A fitted model's guesses.

At the ML-r²SCAN level, ScZn$_{6}$Ag$_{8}$Sn [Pnma] shows a mean imaginary dielectric constant ε₂ due to interband transitions at wavelengths of 800 to 2500 nm of 57.0.